Compound; Functional; Remark; W_sep (unrelaxed) [J/m²]
largely disordered AgRe gate electrode on HfO2; ML-DFT-r2SCAN; a learned potential made the glass; 0.90